Rough figures, taken from calculations and perturbed at random.

Using approximate r2SCAN meta-GGA, we find that the work of separation with slabs frozen at the interface geometry for amorphous Al2O3 with a crystalline Os overlayer, with 7 interfacial O atoms per nm² (remark: a learned potential made the glass) is 1.3 J/m².
With exchange and correlation described by approximate r2SCAN+rVV10, the work of separation per unit area for I4/m Ga2Te5(101) on I-42d MgGeAs2(110) is 1.07 J/m².
For the (+1/0) donor level above the valence band for interstitial O in α-quartz SiO2 (P3221), the approximate PBE0 value is 2.01 eV.
If approximate HSE06 hybrid DFT is used for chromium diffusing interstitially in zircon-type ZrSiO4 (3+ charge state, unpaired electrons: 3), the resulting energy barrier for migration along [0 0 1] is 1.30 eV.
Note on iron diffusing interstitially in ordered crystalline indium gallium zinc oxide (3+ charge state, unpaired electrons: 5): energy barrier for migration along [0 1 0] with approximate r2SCAN meta-GGA is about 1.30 eV.
With the approximate HSE06 (VASP, unrelaxed, spin orbit: False) functional, the electron barrier height shift for the in-film In-on-Si substitution with 4 Ti and 3 Si neighbours at the a-Ti0.50Si0.50-on-Si contact (site 10, wide sample 10) works out to 0.0 eV.
For the barrier height for holes going from RuAl2 to HgCdTe2 for a RuAl2(111)/HgCdTe2(100) [zincblende (110)] junction, the approximate r2SCAN+rVV10 with HSE06 band edges value is about 0.71 eV.
The approximate r2SCAN+rVV10 with HSE06 band edges value of the barrier height for holes going from MoSe2 to MoS2 for P63/mmc MoSe2(0001) on P63/mmc MoS2(0001) is 0.50 eV.
Approximate r2SCAN meta-GGA puts the ΔG_seg at grain boundaries for thallium in tantalum at 750 K at -0.5 eV.
With exchange and correlation described by approximate HSE06 hybrid DFT, the metastable (-2/-3) triple acceptor level below the conduction band for Ba on Hf's site next to Ba on Hf's site in monoclinic HfO2 (P21/c) (remark: Ba_Hf–Ba_Hf(-2) has rearranged away from the named sites) is 3.5 eV.
As for a Σ13(510) grain boundary in Mo with S for its roomy atom, the segregation energy per defect with approximate r2SCAN (Ansatz, on a learned potential's structure, mesh ang: 32) comes out at about -0.80 eV.
Our approximate HSE06+SOC estimate of the barrier height for holes going from Si0.4375Ge0.5625 to Si0.96875Sn0.03125 for SiGe (Ge content 56.25%)/SiSn (Sn content 3.125%), coherently strained to (001)-oriented Si0.5Ge0.5 is about 0.32 eV.
The work of separation per unit area obtained with approximate r2SCAN+rVV10 for Pm-3m HoRh(100) on Cmc21 Ca3Ti2O7(100) (remark: this method failed a lab check: work of separation) is 2.1 J/m².
What does approximate PBE0 give for the (-1/-3) transition level above the valence band of Ga on Zr's site next to Ta on Zr's site in monoclinic ZrO2 (P21/c) (remark: some electrons of Ga_Zr–Ta_Zr(-3) may be the host's own)? 5.2 eV.
The approximate r2SCAN+rVV10 number for the work of separation per unit area of the PtS2(0001)/hexagonal CdS(10-10) interface is 0.33 J/m².
For vacancy-assisted diffusion of substitutional phosphorus on arsenic sites in ordered zinc-blende As2GaIn (1+ charge state), approximate r2SCAN meta-GGA gives the energy of the highest-lying transition state in which the impurity atom moves as 2.31 eV.
System: La on Ca's site next to interstitial H in CaF2 (Fm-3m); functional: approximate HSE06 hybrid DFT; metastable (+1/0) donor level above the valence band: about 4.78 eV.
